Properties predicted by machine learning for possibly hypothetical materials:

an ML model of a dielectric-dependent hybrid + spin-orbit coupling predicts that the junction between BaZr$_{0.25}$Hf$_{0.75}$O$_{3}$ and BiScO$_{3}$, strained to BaHf$_{0.75}$Ti$_{0.25}$O$_{3}$ (001) (remark: this method failed a lab check) has a barrier height for electrons going from BaZr$_{0.25}$Hf$_{0.75}$O$_{3}$ to BiScO$_{3}$ of -1.11 eV.

an ML model of a dielectric-dependent hybrid + spin-orbit coupling predicts that the junction between NaTa$_{0.25}$Sb$_{0.75}$O$_{3}$ and PbHf$_{0.5}$Ti$_{0.5}$O$_{3}$, strained to PbTiO$_{3}$ (001) (remark: this method failed a lab check) has a barrier height for electrons going from NaTa$_{0.25}$Sb$_{0.75}$O$_{3}$ to PbHf$_{0.5}$Ti$_{0.5}$O$_{3}$ of 0.72 eV.

an ML model of a dielectric-dependent hybrid + spin-orbit coupling gives the junction between Sr$_{0.5}$Pb$_{0.5}$Sn$_{0.75}$Ti$_{0.25}$O$_{3}$ and SrZrO$_{3}$, strained to KTa$_{0.75}$Nb$_{0.25}$O$_{3}$ (001) (remark: this method failed a lab check) a barrier height for electrons going from Sr$_{0.5}$Pb$_{0.5}$Sn$_{0.75}$Ti$_{0.25}$O$_{3}$ to SrZrO$_{3}$ of 0.84 eV.

an ML model of a dielectric-dependent hybrid + spin-orbit coupling predicts that the junction between K$_{0.5}$Na$_{0.5}$TaO$_{3}$ and Ba$_{0.5}$Sr$_{0.5}$Sn$_{0.75}$Ge$_{0.25}$O$_{3}$, strained to AgNbO$_{3}$ (001) (remark: this method failed a lab check) has a barrier height for electrons going from K$_{0.5}$Na$_{0.5}$TaO$_{3}$ to Ba$_{0.5}$Sr$_{0.5}$Sn$_{0.75}$Ge$_{0.25}$O$_{3}$ of -0.54 eV.